Estimates for ideal, clean interfaces

Formula & Functional & Remark & Result \\
\hline
film of Ir (001) on Y₂Si₂O₇ (111) & ML-r2SCAN+rVV10 & this method failed a lab check: a work of adhesion's change between two substrates & ideal work of separation (W_sep) 1.3 J/m^2 \\
tetragonal V₅Si₃ (101) on top of tetragonal AgAuF₄ (101) & ML-r2SCAN+rVV10 & this method failed a lab check: work of separation & separation work 3.5 J/m^2 \\
orthorhombic Co₂Si (100) on top of tetragonal Ni₂B (211) & ML-r2SCAN+rVV10 & - & separation work 5.2 J/m^2 \\
tetragonal Pt₃Ge (112) on top of CrB-type TaB (001) & ML-r2SCAN+rVV10 & - & separation work 4.9 J/m^2 \\
cubic CoSi (111) on top of CsCl-type YbIn (111) & ML-r2SCAN+rVV10 & - & separation work 2.8 J/m^2 \\
tetragonal GeO₂ (110) on top of orthorhombic InGaN₂ (010) [wurtzite (10-10)] & ML-r2SCAN+rVV10 & - & separation work 0.9 J/m^2 \\
P4/mbm V3B2(110) on P6/mmm YGa2(10-11) & ML-r2SCAN+rVV10 & - & separation work 3.4 J/m^2 \\
tetragonal Ba₃SiO₅ (001) on top of wurtzite CuI (112̄0) & ML-r2SCAN+rVV10 & - & separation work 0.5 J/m^2 \\